Output of a DFT surrogate (not first-principles results).

Be8Ru3Ti (P3m1) by ML-DFT-r2SCAN → bulk over shear modulus 1.38
CrIr4Sn2Ti (P4/mmm) by ML-DFT-r2SCAN → bulk over shear modulus 2.46
Br6Rb2Zr (P-3m1) by ML-DFT-r2SCAN → bulk over shear modulus 1.90
BaS3TeTl2 (Cmc21) by ML-r2SCAN+rVV10 → bulk over shear modulus 2.47
IrGeTe (P21/c) by ML-DFT-r2SCAN → bulk over shear modulus 1.53
Fe2Si2Ta (P4/mbm) by ML-DFT-r2SCAN → bulk over shear modulus 1.70
C10H10N2O4 (Pccm) by ML-DFT-r2SCAN → bulk over shear modulus 2.36
Ca4N6Sc (Cmcm) by ML-DFT-r2SCAN → bulk over shear modulus 1.74
La4Pd3Zn (P4/m) by ML-DFT-r2SCAN → bulk over shear modulus 4.48
Ga2InLa8 (P31m) by ML-DFT-r2SCAN → bulk over shear modulus 2.68
CaCu20V2 (Fd-3m) by ML-DFT-r2SCAN → bulk over shear modulus 2.51
Ga3InIr4Sr2 (P-4m2) by ML-DFT-r2SCAN → bulk over shear modulus 3.06
MnPtRh3 (P21/m) by ML-DFT-r2SCAN → bulk over shear modulus 2.14
Ti2ScCu (P4/mmm) by ML-DFT-r2SCAN → bulk over shear modulus 2.09
AsSb2Sn4Y2 (I-4m2) by ML-r2SCAN+rVV10 → bulk over shear modulus 2.28
B8BiIn6O24Y (P2) by ML-r2SCAN+U → bulk over shear modulus 2.69
Zr3Rh2PdZn2Al (Amm2) by ML-DFT-r2SCAN → bulk over shear modulus 3.51
B2Co7La3 (P63/mmc) by ML-DFT-r2SCAN → bulk over shear modulus 2.45
Cd3NNa5 (P63/mcm) by ML-DFT-r2SCAN → bulk over shear modulus 2.13
BiNp (Pm-3m) by ML-r2SCAN+rVV10 → bulk over shear modulus 2.86
Cu5Si2 (Cmcm) by ML-DFT-r2SCAN → bulk over shear modulus 4.08
GaSr3Ta2 (P63/mmc) by ML-DFT-r2SCAN → bulk over shear modulus 1.97
AlGa5 (P21/m) by ML-DFT-r2SCAN → bulk over shear modulus 3.13
CuPt (R-3m) by ML-DFT-r2SCAN → bulk over shear modulus 2.67
Ba3CaCu2 (P4/mmm) by ML-DFT-r2SCAN → bulk over shear modulus 1.69
Al21B6Hf2 (R-3m) by ML-DFT-r2SCAN → bulk over shear modulus 1.78
Ca5PdSi2 (I4/mcm) by ML-DFT-r2SCAN → bulk over shear modulus 1.92
Ag5CdO6Sb (P-31c) by ML-DFT-r2SCAN → bulk over shear modulus 4.63
AgPd3Sb4Sc2 (P-4m2) by ML-DFT-r2SCAN → bulk over shear modulus 5.78
CuC10O2N2H8S2 (P-1) by ML-r2SCAN+rVV10 → bulk over shear modulus 2.26
MnAlGa2Pd2F19 (C2/c) by ML-r2SCAN+U → bulk over shear modulus 1.77
Cl7CoRu (Imma) by ML-DFT-r2SCAN → bulk over shear modulus 1.67